compound  symmetry  method  interband ε2 (0.5 eV)
Cr₃O (chromium oxide)  Pm-3n  ML-r2SCAN meta-GGA  50